Values estimated by a neural network for known or invented materials (not calculations).

When the (10-14) rhombohedral COTi2 surface (R-3m) is calculated with ML-DFT (r2SCAN), the WF is 2.82 eV.

When P63mc AlN(11-20) on P4mm PbTiO3(100) is calculated with ML-r2SCAN+rVV10 with HSE06 band edges, the valence band offset Ev(film) − Ev(substrate) is 0.07 eV.